Rough figures, taken from calculations and perturbed at random

monoclinic zirconium(IV) oxide, He interstitial migration, neutral by approximate HSE06 => Em in the (1 0 0) plane 1.83 eV
4H-carborundum, B_{Si}-V_{C} complex by approximate HSE06 => (0/1−) level's depth below the conduction band minimum 0.16 eV
monoclinic hafnium(IV) oxide, In_{Hf}-Sn_{Hf} complex by approximate HSE06 => E_bind (energy released on pairing) for (In_{Hf}–Sn_{Hf}) (q = -3) from In_{Hf} (q = -1) + Sn_{Hf} (q = -2) -0.1 eV
elemental silicon (Si), Bi_{Si}-Bi_{Si} complex by approximate HSE06 => E_bind (energy released on pairing) for (Bi_{Si}–Bi_{Si}) (q = 0) from Bi_{Si} (q = 0) + Bi_{Si} (q = 0) 0.07 eV
germanium (Ge), Au interstitial migration, +1 charge state by approximate r²SCAN => 3D migration barrier 0.11 eV
ordered Hf₀.₅Zr₀.₅O₂ (space group Pc, monoclinic), C_{O}-Ti_{Hf} complex, atomically ordered alloy by approximate HSE06 (remark: the host may rearrange around C_O–Ti_Hf(+4)) => (4+/2+) level relative to the valence band maximum 2.67 eV
monoclinic gallium sesquioxide, Ca_{Ga}-Liᵢ complex by approximate HSE06 => E_bind (energy released on pairing) for neutral pair from neutral constituents 4.8 eV